Estimates for ideal, clean interfaces

Crystal & Functional & Interfacial work of separation [J/m^2] \\
\hline
Pmn21 WTe2(001) on C2/m CoGe(110) & estimated r²SCAN+rVV10 & 1.1 \\
LuMg(111)/FeNi(101) & estimated r²SCAN+rVV10 & 3 \\
Cu$_{6}$Sn$_{5}$(100)/Ir(111) & estimated r²SCAN+rVV10 & 3.3 \\
DyH$_{2}$(110)/Ta(110) & estimated r²SCAN+rVV10 & 2.4 \\